Approximate values: calculated results with some random noise added.

Turning to the zinc–vacancy pair moving on the aluminum sublattice in Al2O3 (R-3c, #167, corundum, -4 charge state) (remark: The guest and the vacancy have formal charges of one sign, so they may repel, and be kept together only by the definition), the approximate HSE06 hybrid DFT migration barrier (along [1 2 -1]) amounts to 2.01 eV.
Turning to Te in place of Ge or Si at the interface of Ge on Si(001) (1.69×10¹⁴ per cm²), the approximate HSE06 hybrid DFT segregation energy (from the interior of Ge) amounts to about -0.11 eV.
For Se in place of N at the interface of Al0.25Ga0.75N on GaN(0001) (2.85×10¹⁴ per cm²), we find the approximate HSE06 hybrid DFT segregation energy (from the interior of Al0.25Ga0.75N) to be -0.2 eV.
The approximate r2SCAN+rVV10 with HSE06 band edges result for the conduction offset (film less substrate) of I4mm BaSrTi2O6(100) [perovskite (110)] on Pm-3m Rb3AuO(110) is 0.0 eV.
